Estimates, from a fitted model

Columns: ML-estimated melting point [kelvin]; ML-estimated characteristic Debye temperature [kelvin]; ML-estimated CTE [10⁻⁶/K]; ML-estimated heat of formation [eV/atom]
Sn2 Ti1 (P6_3/mmc) 1319 306 15.1 -0.33
Cs3TbI6 992 98.1 35.4 -1.7
Ca1 F3 Li1 1180 548 25.4 -3.8
Li17 Pb4 953 256 36.4 -0.39
Cd2 Dy1 1368 219 16.2 -0.38
Bi1 Cu1 O6 V2 (R-3) 1333 357 9.0 -1.9
Co5 Sn3 1333 348 13.8 -0.08
NdNb5 1807 222 7.9 0.04
Ge2H2O3 503 281 20.1 -1.2
Cd5 La2 Pd3 1189 184 15.8 -0.59
Cs3Rb2PrSeCl12 791 147 36.7 -1.9
Eu1 Ir5 2322 268 7.1 -0.20
Rb2Ba2CuH3Cl5 791 195 27.0 -1.7
Cl10 Cs1 H3 Sb2 435 151 33.0 -1.0
F6 P1 Y1 548 238 21.3 -3.4
Tm0.001Mg0.68Mo1.319O4 1500 520 7.5 -2.3
BaHg2 923 126 24.9 -0.54
ordered SrSn0.25Ge0.75O3 1810 526 10.1 -2.6
Ge1 Na8 O6 1190 436 22.3 -1.8
Ce3 Ge4 Zr1 1923 273 12.9 -0.9
Ni2 Pb1 Y2 1368 237 14.2 -0.52
Yb5Mn4Ge14 1201 276 15.1 -0.45
I-43m Re0.66Mo0.34 2650 354 6.8 0.03
Cs1 La2 O6 P1 1963 338 11.9 -3.3
FeRh2O4 1807 388 6.2 -1.1
Cl16 Cs8 Cu1 Nd2 906 150 28.5 -2.2
La1 Mg2 O4 2026 525 11.6 -3.2
F6 Si1 Zn1 827 415 22.3 -3.2
In1 Sn1 390 137 23.9 -0.03
Cl2 H1 Rb1 (Pm-3m) 479 184 39.5 -1.5
SnIr3 1964 254 8.2 -0.17
Mg6Tl3Te3As5 1116 198 12.1 -0.55